Estimates, from a fitted model

ML-estimated coefficient of thermal conductivity [W/(m K)]
Na0.5Al0.02Tl0.45In0.98Te2: 0.414
tetragonal CsNa5O3 (P4_2/mnm): 2.06
NaLuTe2B6O17: 2.65
Sr2Al1.75Mn0.25O5: 2.49
ZrAlSb: 18.3
triclinic AlGe2HO6 (P-1): 5.8
Nd2Dy3TaO10: 1.25
BiAsS3: 0.76
Zn0.7Co0.3S: 4.55
Cd0.98Ga0.01As0.02S0.99: 7.0
orthorhombic WTeO6 (Amm2): 7.6
K2NdI5: 0.491
tetragonal Cu0.55Ag0.4In0.99Al0.01Te2 (I-42d): 1.61
tetragonal HoSbSe2O (P4/nmm): 1.58
Y3Sc5O12: 6.3
Mn2VO7P0.2As0.8: 2.62
SrCrMg2As3: 2.24
Tl3NbS4: 0.447
ErZn3As3: 2.65
KHo(TeO4)2: 2.76
LiGa2(OH)6Cl: 1.92
Rb3InAs2: 0.94
Cs5HgCl7: 0.393
InCoS: 4.90
BaMgCu2S4: 1.07
Fe2GeSe4: 2.11
trigonal Mn3Ge2Te6 (P-31c): 1.50
NaAgSe: 0.78
Gd3AlSb2InP3: 2.31
Li2Yb2Ga2O7: 4.39
InF: 3.81
rhombohedral CaHf4V6O24 (R-3): 3.33